crystal, space group, system, theory, remark, result
Br16H22SHf, P-1, -, ML-r²SCAN+rVV10, -, density of states effective mass of holes 5 m_e
WAmRaKO₆, "F4̄3m, cubic", -, ML-r²SCAN shifted to the HSE06 gap, -, direct-transition absorption coefficient α(589 nm) 0 per μm
PtRhFeSn, "I4̄m2, tetragonal", -, ML-DFT-r2SCAN, -, transport spin polarisation 52 %
SnNaSbTe₃, "P3m1, trigonal", -, ML-r²SCAN+rVV10 shifted to the HSE06 gap, -, long-wavelength birefringence 0.5
Al₂Ag₂Se₃S, "C2, monoclinic", Si dopant on an Al site (SiAl), ML-DFT-HSE06, further charges may be stable, (+/0) defect level below the bottom of the conduction band 0.2 eV
Ge4H12AlN, P21/c, -, ML-r²SCAN+rVV10 shifted to the HSE06 gap, -, absorption threshold for vertical transitions at α = 1 μm⁻¹ 4.7 eV
InRhRuY₂, "Imm2, orthorhombic", -, ML-DFT-r2SCAN, -, absorptance averaged over the solar spectrum in the opaque limit 44 %
Sn₃Al₇MgLa₇, "P3, trigonal", -, ML-DFT-r2SCAN, -, "ε″ (interband, 1 eV) 33"